The ML-estimated bulk modulus K characteristic of Sr2Fe0.5Cu0.5TeO6 is 150 GPa.
Zn0.88Fe0.12Se? ML-estimated volume modulus is 48.9 GPa.
Regarding La3Y, its ML-estimated bulk modulus is 31.2 GPa.
Typical value at room temperature, ML-estimated bulk modulus of Ce2Te4PdSe2: 58 GPa
Q: What is the ML-estimated incompressibility of CaV0.6Te0.4O3?
A: 99 GPa.
Hg9O23S4Te is characterized by an ML-estimated bulk modulus of 61 gigapascals.
Exercise 4. Use the fact that the ML-estimated bulk modulus K of VSe6Cu3 is 33 GPa.
As for LiAg3Rh2S6, its ML-estimated modulus of compression is 66 GPa.
Correction: the ML-estimated bulk modulus B of MnPPd is 127 GPa.
Reminder to self: ML-estimated bulk modulus B of CaNd2IrO6 = 143 GPa.